Within ML-r2SCAN+rVV10, CsCaNpCl6 (P-31c) is found to have an effective hole mass of 48 m0.
Within ML-r2SCAN+U, BaVSi2O6 (I4/m) is found to have a predicted band gap E_g of 2.00 eV.
Zn–Sn–W–O glass (19.2 at.% Zn, 9.2 at.% Sn, 8.5 at.% W and 63.1 at.% O) was studied in ML-r2SCAN+rVV10 (remark: a learned potential made the glass), where its ρ equals 6.31 g/cm³.
Within ML-r2SCAN, from the Fermi surface, Hf4NbN4 (I4/m) is found to have a mean plasma frequency of 3.69 eV.